Estimates, from a fitted model

For each compound: ML-estimated bulk modulus [gigapascals]; ML-estimated thermal conductivity κ [W/(cm K)]; ML-estimated enthalpy of formation [eV/at.]; ML-estimated hardness [gigapascals]
Dy$_5$O$_7$ 148, 0.090, -3.88, 7.8
Re0.87W0.13B2 361, 0.66, -0.42, 32
MoNbZr 165, 0.260, -0.11, 4.4
iron triiodide (FeI$_3$) (space group P2$_1$2$_1$2$_1$, no. 19) 11.7, 0.0108, -0.30, 0.9
CrH$_9$N$_3$O$_3$ 25.8, 0.0223, -0.73, 1.5
kieserite-type NiH$_2$SeO$_5$ 54, 0.0307, -1.04, 3.2
Sc$_{0.39}$Hf$_{0.5}$F$_{3.61}$ (space group Pm$\bar{3}$m, no. 221) 72, 0.0422, -4.00, 3.6
Yb4Ti4ZnO15 192, 0.0250, -3.43, 11